However they are worded, all statements below give machine-learned estimates of the named method's results, not calculations or measurements. Some random noise has been added.

The ML-r²SCAN+rVV10 relaxed film-substrate work of separation for an interface holding O at a coverage of 0.92 ML between Mg(0001) and NbC(001) (remark: this method has passed no lab check, and failed one on pairs that react) is 1.3 J m⁻².
The entry for the Cu(001)/Sr-terminated SrMoO3(001) stack with 0.62 ML of P between the layers (remark: not checked against measurements) records the ML-DFT (r2SCAN) separation energy per unit area (after relaxation, impurity kept on the side that minimizes the energy) as 1.2 J m⁻².
ML-r²SCAN+rVV10 predicts the relaxed adhesion energy (work per area to split the interface, minimized over which surface keeps the impurity) for V-terminated V3Si(001) coated with Mo(110), with 5.7 atoms/nm² of C at the boundary (remark: this method has passed no lab check, and failed one on pairs that react) to be 4.62 J m⁻².
The predicted best-site segregation energy for the WGe2/Si(110) interface with an extra Fe atom between lattice sites (remark: an idealized interface), using ML-DFT (r2SCAN), is about -1.62 eV.
ML-r²SCAN+rVV10 predicts the interfacial work of separation (both surfaces relaxed, impurity retained by the one that binds it more strongly) for an overlayer of Sn(100) on CoSi2(111) with 1/4 ML of F at the buried interface (remark: this method has passed no lab check, and failed one on pairs that react) to be about 1.3 J m⁻².
The ML-r²SCAN+rVV10 data give the impurity-modified work of separation for a film of Fe(110) on NiGe(011) with Cl at a coverage of 0.42 ML at the interface (remark: this method has passed no lab check, and failed one on pairs that react) as 0.3 J m⁻².
Our ML-DFT (r2SCAN) estimate of the best-site segregation energy (interface minus semiconductor interior) for the MgPd/Si(111) interface with a single Ni interstitial (remark: an idealized interface) is about -1.3 eV.
Result for an extra Ni atom between lattice sites trapped by the Sn4V cluster in Si, ML-hybrid DFT (HSE06) level, trap binding energy (last interstitial only, all species neutral, positive if trapped): 0.84 eV.
Applied to Al on Si's site next to La on Si's site in diamond cubic Si (Fd-3m), ML-hybrid DFT (HSE06) gives the complex binding energy (neutral pair from neutral constituents, > 0 is attractive) as about 0.82 eV.
This section concerns V2C(111) coated with NiAl(110), with Cl at 0.82 monolayer coverage at the boundary (remark: this method has passed no lab check, and failed one on pairs that react), whose relaxed work of adhesion in ML-r²SCAN+rVV10 is 2.08 J m⁻².
ML-DFT (r2SCAN) | Ag(001) on MoO2(100) with Si at a coverage of 2/3 ML where the two meet (remark: not checked against measurements) | work of separation | 1.12 J m⁻²
Within the ML-DFT (r2SCAN) approximation, the interfacial dopant segregation energy for In on the Si sublattice at the interface of Si(100) with an overlayer of a-Zr0.9Al0.1O1.95 (remark: an idealized interface; a learned potential made the glass) takes the value 0.0 eV.
We consider the defect in diamond cubic Si made by adding an interstitial Ru atom to a single Be3V defect, for which the ML-hybrid DFT (HSE06) interstitial trapping energy (energy before capture minus energy after, neutral charge states throughout) is about 2.57 eV.
When an interface between Nb3Ge and Ge(110) containing the Ru_i defect (remark: an idealized interface) is treated with ML-DFT (r2SCAN), the segregation energy (dopant energy at the best interface site minus that inside the semiconductor) is -3.32 eV.
For reference, the ML-hybrid DFT (HSE06) association energy (neutral pair from neutral constituents, energy released on pairing) for antimony-site chlorine next to gallium-site magnesium in zinc-blende gallium antimonide (No. 216) is 1.9 eV.
Within ML-r²SCAN+rVV10, the interfacial work of separation for Na(110) deposited over Al at an areal density of 11.5 nm^-2 on B-terminated ZrB2(0001) (remark: this method has passed no lab check, and failed one on pairs that react) comes to 1.8 J m⁻².
